# Estimates from a network trained on simulations for known or invented materials (not first-principles results)

- ZnTi2N(4 0 -1) slab (C2/m, no. 12): ML-BEEF-vdW, on RPBE's structures adsorption energy of CO by BEEF-vdW -1.80 eV
- lithium gallium sulfide (LiGaS2) (I-42d, no. 122), (1 1 0) surface: ML-r2SCAN meta-GGA adsorption energy of OH by r2SCAN 0.80 eV
- HfVO4(0 0 1) slab (C2/m, no. 12): ML-r2SCAN meta-GGA adsorption energy of F by r2SCAN -0.51 eV
- La3Co2Zn9 (Immm), (010) surface: ML-RPBE adsorption energy of H by RPBE -0.42 eV
- SrPt6B2 (P6/mmm), (11-20) surface: ML-RPBE adsorption energy of C by RPBE 2.31 eV
- IrNiMg(2 1 1) slab (Imma, no. 74): ML-r2SCAN meta-GGA adsorption energy of NH3 by r2SCAN -1.19 eV
- Pt2CoHf(1 1 1) slab (P4/mmm, no. 123): ML-RPBE adsorption energy of CO by RPBE -1.59 eV
- Ga4Pa3Sc2(0 1 0) slab (Cmce, no. 64): ML-RPBE adsorption energy of NH2 by RPBE -1.12 eV
- Si3Co(1 0 0) slab (P4/mmm, no. 123): ML-RPBE adsorption energy of Cl by RPBE -0.84 eV
- Ni2La4C5(1 0 0) slab (Pmm2, no. 25): ML-RPBE adsorption energy of N by RPBE -1.19 eV
- CdZn14Al (P-6m2), (20-21) surface: ML-RPBE adsorption energy of N by RPBE 0.49 eV
- TaLi3Te4(1 0 0) slab (P-43m, no. 215): ML-r2SCAN meta-GGA adsorption energy of H2O by r2SCAN -0.88 eV